1. a-Mg–Sb–Se (16 at.% Mg, 5 at.% Sb and 79 at.% Se): ML-r²SCAN+rVV10 (remark: a learned potential made the glass) density 4.29 g/cc
2. amorphous lead lanthanum oxide (La/(Pb+La) = 0.31): ML-r²SCAN+rVV10 (remark: a learned potential made the glass) density 7.45 g/cc
3. amorphous scandium tungsten oxide (W/(Sc+W) = 0.19): ML-r²SCAN+rVV10 (remark: a learned potential made the glass) density 4.76 g/cc
4. amorphous boron sodium oxide (Na/(B+Na) = 0.06): ML-r²SCAN+rVV10 (remark: a learned potential made the glass) density 2.05 g/cc
5. a-Sn–Ga–Te (11 at.% Sn, 9 at.% Ga and 80 at.% Te): ML-r²SCAN+rVV10 (remark: a learned potential made the glass) density 5.75 g/cc
6. amorphous silicon germanium zinc titanium oxide (Ge/(Si+Ge+Zn+Ti) = 0.34, Zn/(Si+Ge+Zn+Ti) = 0.11, Ti/(Si+Ge+Zn+Ti) = 0.1): ML-r²SCAN+rVV10 (remark: a learned potential made the glass) density 3.09 g/cc
7. amorphous Ge25S44Te31: ML-r²SCAN+rVV10 (remark: a learned potential made the glass) density 3.86 g/cc
8. amorphous Cr49Ti32La19 oxide: ML-r²SCAN+rVV10 (remark: a learned potential made the glass) density 4.67 g/cc